Properties predicted by machine learning:

ML-HSE06 hybrid DFT run on CdCr₂O₈Y (P4/mmm) finished: predicted energy gap = 1.13 eV
ML-HSE06 hybrid DFT run on Br₆CaHg₂ (P4₂/mnm) finished: predicted energy gap = 2.50 eV